Compound; Symmetry; Case; Theory; Migration energy ΔEm [eV]
Sr₂NiMg₃; Pmm2, no. 25; V_Mg migration, path: the easiest; ML-r²SCAN on a learned potential's paths; 0.50
Ag₃HgRu₄O₁₂; C2/m, no. 12; V_O migration, path: the easiest; ML-r²SCAN on a learned potential's paths; 0.92
CdTe; F4̄3m, no. 216; cadmium hopping between interstitial positions, ion charge: 2, path: the easiest; ML-HSE06 on a learned potential's paths; 0.49
Y₂CrO₆; I4̄2m, no. 121; V_Y migration, ion charge: 3, path: the easiest; ML-HSE06 on a learned potential's paths; 2.08
HfMo2O8; P-31c; Mo migration by the vacancy mechanism, charge: 1, path: the easiest; ML-HSE06 on a learned potential's paths; 2.07
SbCuTe₂; R3̄m, no. 166; V_Cu migration, ion charge: 1, path: the easiest; ML-r²SCAN on a learned potential's paths; 0.71
ScC₆As; P6₃mc, no. 186; scandium hopping between interstitial positions, ion charge: 2, path: the easiest; ML-HSE06 on a learned potential's paths; 1.18
C17H16ClNO; P21; O migration by the vacancy mechanism, charge: -2, path: the easiest; ML-HSE06 on a learned potential's paths; 1.23
Li₄MnSi₂O₇; Cc, no. 9; V_Mn migration, ion charge: 2, path: the easiest; ML-HSE06 on a learned potential's paths; 1.16
Y₂WCrC₃; Cm, no. 8; V_C migration, path: the easiest; ML-r²SCAN on a learned potential's paths; 2.61
KBeN; Cmce; K migration by the vacancy mechanism, charge: 3, path: the easiest; ML-HSE06 on a learned potential's paths; 0.34
Li₂WO₄; P1̄, no. 2; V_O migration, ion charge: -2, path: the easiest; ML-HSE06 on a learned potential's paths; 0.71
BaCr₂O₄; I4₁/a, no. 88; V_Ba migration, ion charge: 2, path: the easiest; ML-HSE06 on a learned potential's paths; 1.30
MgSiSe₃; R3̄, no. 148; V_Mg migration, ion charge: 2, path: the easiest; ML-r²SCAN on a learned potential's paths; 0.88
B2Te3; Fddd; Te migration by the vacancy mechanism, charge: -2, path: the easiest; ML-r²SCAN+rVV10 on a learned potential's paths; 1.19
ordered BeTe₀.₇₅Se₀.₂₅; P4̄3m, no. 215; beryllium hopping between interstitial positions, ion charge: 2, path: the easiest; ML-HSE06 on a learned potential's paths; 0.42